| compound | space group | theory | remark | result |
|---|---|---|---|---|
| P63/mmc Pm(0001) on Fm-3m LiBr(110), fit 3 | - | ML-r2SCAN+rVV10 with HSE06 band edges | this method failed a lab check; 4f levels left out | electron barrier 1.57 eV |
| InLaSe3 | Cmc21 | ML-r2SCAN+rVV10 | - | estimated band gap 1.49 eV |